Learned estimates of DFT results for materials that may not exist (not calculations).

With ML-r2SCAN+rVV10, we obtain for a-La-Ti-B-O (cation ratio La:Ti:B = 82:12:6) (remark: a learned potential made the glass) a mean coordination of the cations of 6.32.